Machine-learning estimates, not calculations

According to ML-r2SCAN+rVV10, Ar (111) deposited on Cs$_2$PbCl$_6$ (111) has an interface separation energy of 0.1 J/m². At the ML-r2SCAN+rVV10 level, CuZn(110) on B-ended ScB2(11−21) (aluminium diboride structure) (remark: this method has passed no lab check, and failed one on pairs that react) shows a work of interfacial separation per unit area of 3.2 J/m². According to ML-r2SCAN+rVV10, La$_2$SiO$_5$ (−101) (X1 oxyorthosilicate structure) covered by Pd (111) (remark: this method failed a lab check: a work of adhesion's change between two substrates) has a work of interfacial separation per unit area of 1.2 J/m². At the ML-r2SCAN+rVV10 level, Ti$_2$AlC (0001) deposited on SrPd$_2$ (100) shows an interface separation energy of 3.3 J/m².